crystal; symmetry; system; method; remark; result
cubic YPd3(100)/orthorhombic Ca2Ge(011) interface; -; -; ML-r²SCAN+rVV10; this method failed a lab check; interface separation energy 2.5 J/m^2
C2H3CuN4Sn; P21/c; (001) surface, from the bulk band edges; ML-HSE06 hybrid DFT; -; ionization potential (IP) 5.5 eV